Estimates for ideal, clean interfaces

KErTe2(10-14) (R-3m) covered by ZrGe(110) (Pnma) | ML-r2SCAN+rVV10 (remark: this method failed a lab check: work of separation) | W_sep 0.85 J/m²
Pb2OClF(010) (Cmme) covered by Rb2PtS2(013) (Immm) | ML-r2SCAN+rVV10 | W_sep 0.56 J/m²
Fd-3m LuIr2(110) on Fm-3m AcH2(110) | ML-r2SCAN+rVV10 | W_sep 2.85 J/m²
R-3m MoB2(10-14) on P63/mmc LaSeF(10-12) | ML-r2SCAN+rVV10 (remark: this method failed a lab check: work of separation) | W_sep 1.24 J/m²
Mo3Te4(01-12) (R-3) covered by Cu6Sn5(100) (C2/c) | ML-r2SCAN+rVV10 | W_sep 0.94 J/m²
CoSi(100) (P213) covered by YB2(10-11) (P6/mmm) | ML-r2SCAN+rVV10 | W_sep 2.84 J/m²
Ca2ZnN2(001) (I4/mmm) covered by BaO(100) (Fm-3m) | ML-r2SCAN+rVV10 | W_sep 0.67 J/m²
film of Zr(0001) on B-terminated NbB2(0001) | ML-r2SCAN+rVV10 (remark: this method has passed no lab check, and failed one on pairs that react) | W_sep 7.1 J/m²